Crystal, Symmetry, Case, Functional, Remark, Result
tetragonal YNa2As2, P4_12_12, -, ML-r²SCAN, -, bulk elastic modulus 43.3 GPa
Pu3Ti2Mn4Cd6O23, R-3, -, ML-r2SCAN+U, without LO-TO splitting, highest-frequency Γ mode without LO–TO splitting 709 cm^-1
LaCu2Al2, I4/mmm, -, ML-r²SCAN, -, bulk elastic modulus 88 GPa
Si0.6Ca0.29P0.11O1.765 glass, -, -, ML-r2SCAN+rVV10, a learned potential made the glass, energy of formation -3.04 eV atom⁻¹
hexagonal ZrCuAl, P-62m, -, ML-r²SCAN, -, enthalpy of formation -0.48 eV atom⁻¹
Co alloyed with As (T = 850 K), -, -, ML-r²SCAN, -, GB segregation free energy -0.56 eV
orthorhombic AlBr, Cmmm, temp. 300 K, ML-r2SCAN+rVV10, -, isotope-pure lattice thermal conductivity (LTC) 3.6 W/m·K
B0.65H0.35 glass (density 1.691 g/cm³), -, -, ML-r2SCAN+rVV10, a learned potential made the glass, energy of formation 0.07 eV atom⁻¹
Ba2PS3N, Pnma, "F on S's site, in the growth that favours it most", ML-r2SCAN with HSE06 band edges, further charges may be stable, formation energy for E_F in the middle of the band gap 1.48 eV
Al4SiN2, Cmcm, (130) surface, an ML model of the study of adsorption in HSE06+D4 (starting from r2SCAN's structures), -, E_ads(H) from HSE06+D4 -0.73 eV
ScRu on AlGaSb2(001), -, -, ML-r2SCAN with HSE06 band edges, this method failed a lab check, n-type Schottky barrier height 0.36 eV
Cr3C2, C2/m, (40-1) surface, ML-r²SCAN, -, vacuum work function 4.29 eV
"SiGe (Ge fraction 0.875)/InGaP (In fraction 0.4375), (110) orientation, at the in-plane lattice constant of GaAs0.875Sb0.125", -, -, ML-HSE06 with spin–orbit coupling, this method failed a lab check, conduction band offset E_c(In0.4375Ga0.5625P) − E_c(Si0.125Ge0.875) 0.26 eV
pyrite NaO2, -, N on the O site, ML-HSE06, further charges may be stable, trap level E_t − E_v (0/-1) 3.01 eV
monolayer SnO/Au(100), -, -, ML-r2SCAN+rVV10, -, unrelaxed work of separation W_sep 1.31 J m⁻²
orthorhombic Ag3Au4, Immm, -, "ML-r2SCAN, quasi-harmonic to first order", -, α_V/3 at room temperature (r2SCAN) 18.5 ppm/K
CuAlSeS, I212121, "As on Se's site, in the growth that favours it most", ML-r2SCAN with HSE06 band edges, further charges may be stable, formation energy for E_F in the middle of the band gap 0.61 eV
Y3RuO6, R-3, "neutral Ru vacancy, Ru-rich", ML-r²SCAN, -, defect formation enthalpy ΔH_f 1.42 eV
Ba2Ra(NbO4)2, R-3m, (0001) surface, ML-r²SCAN, -, IP 4.81 eV
triclinic NiAlTeO6, P1, "O vacancy diffusion, ion charge: -2, path: the easiest", ML-HSE06 on a learned potential's paths, -, migration barrier E_m 1.20 eV
B0.64H0.36 glass (density 2.788 g/cm³), -, -, ML-r2SCAN+rVV10, a learned potential made the glass, energy of formation 0.23 eV atom⁻¹
monolayer WSi2N4 on RuAl(110), -, -, ML-r2SCAN+rVV10, -, unrelaxed work of separation W_sep 0.41 J m⁻²
cubic Fe4C3, I-43d, "Fe vacancy diffusion, ion charge: 3, path: the easiest", ML-HSE06 on a learned potential's paths, -, migration barrier E_m 1.43 eV
monoclinic Zr2Se5, P2_1/m, Zr interstitial, ML-HSE06, further charges may be stable, trap level E_t − E_v (+1/0) 1.01 eV
"In0.3125Al0.6875As0.3125P0.6875/InGaAs (In fraction 0.125), (001) orientation, at the in-plane lattice constant of InP", -, -, ML-HSE06 with spin–orbit coupling, this method failed a lab check, valence band offset E_v(In0.3125Al0.6875As0.3125P0.6875) − E_v(In0.125Ga0.875As) -0.58 eV
hexagonal Sr3RuNi2Ca3, P-62m, -, ML-LDA, -, bulk elastic modulus 38.2 GPa
"CaSn0.5Ti0.5O3/Ca0.5Pb0.5SnO3, (001) orientation, at the in-plane lattice constant of SrTiO3", -, -, an ML model of a dielectric-dependent hybrid with spin–orbit coupling, this method failed a lab check, conduction band offset E_c(Ca0.5Pb0.5SnO3) − E_c(CaSn0.5Ti0.5O3) -0.53 eV
GeSiTe4, I-4, at 300 K, ML-r²SCAN, -, isotope-pure lattice thermal conductivity (LTC) 2.27 W/m·K
monoclinic Sc4IrSbS2, P2/m, -, ML-r2SCAN+rVV10, -, bulk elastic modulus 96 GPa
Sc3Cl2F15, Pmn21, -, ML-r²SCAN, -, direction-averaged coefficient of linear thermal expansion (CLTE) at room temperature 22.5 ppm/K
Al0.69Nb0.17Ta0.14O1.81 glass, -, -, ML-r2SCAN+rVV10, a learned potential made the glass, energy of formation -3.12 eV atom⁻¹
monoclinic ordered MgTe0.5S0.5, Cm, S-on-Mg antisite defect, ML-r2SCAN with HSE06 band edges, further charges may be stable, trap level E_t − E_v (0/-1) 1.51 eV